At the ML-r2SCAN+rVV10 with HSE06 band edges level, I4/mmm SnF4(001) on P4/nmm AcOBr(001) shows a VBM of the film relative to the substrate of -4.7 eV.

According to ML-DFT-r2SCAN, a neutral V_O center in Ca2ZrTiO6 (P2_1/c, monoclinic) (O-rich) has a defect formation energy of 6.5 eV.

At the ML-r2SCAN+rVV10 level, Na8Cd3Ag10Sn3Se14 (I-42m, tetragonal) shows a mh* of 0.6 m₀.

At the ML-DFT-r2SCAN level, NaLiHfO3 (C2/c, monoclinic) shows a static k value of 16.

According to ML-r2SCAN+rVV10 with HSE06 band edges, Fe3C (110) on a BaMg2As2 (10-11) substrate, coincidence cell 2 (remark: this method failed a lab check) has an n-type SBH of 0.4 eV.

At the ML-DFT-r2SCAN level, Ni4Ir (I4/m, tetragonal) (remark: without LO-TO splitting) shows a top zone-centre optical mode of 258 cm^-1.

According to ML-DFT-r2SCAN, ordered Sr0.6Ca0.4O (C2/m, monoclinic) has a high-frequency dielectric constant ε∞ of 3.5.

At the ML-r2SCAN with HSE06 band edges level, an Y/AlGaN2 (0001) Schottky contact (remark: this method failed a lab check) shows an n-type SBH of 1.0 eV.

At the ML-r2SCAN+rVV10 with HSE06 band edges level, a film of KBiS2 (10-14) on ZnF2 (100) shows a VBM of the film relative to the substrate of 3.5 eV.

According to ML-r2SCAN+rVV10 with HSE06 band edges, Pm-3m Ca3BiN(110) on R-3m Bi2Te3(0001) has a VBM of the film relative to the substrate of 1.4 eV.

According to ML-r2SCAN with hybrid band edges, amorphous Sc0.6Hf0.4O1.03N0.44 on Si (remark: a learned potential made the glass; this method failed a lab check) has a conduction band discontinuity (insulator minus the semiconductor) of 1.1 eV.

At the ML-DFT-HSE06 level, a (110) slab of NaZn3GaS5 (P2_13, cubic) (from the bulk band edges) shows a valence band maximum below the vacuum level of 6.7 eV.